Estimated by a model fitted to DFT

4H-SiC (P63mc), S_C-Be_i pair by surrogate HSE06 -> fixed-charge binding energy for S_C(0) + Be_i(0) → S_C–Be_i(0) 0.77 eV
monoclinic HfO2 (P21/c), substitutional niobium on the hafnium sublattice next to a lithium atom at an interstitial site by ML-HSE06 (remark: shallow levels aren't counted) -> -1/-2 level relative to the VBM 5.66 eV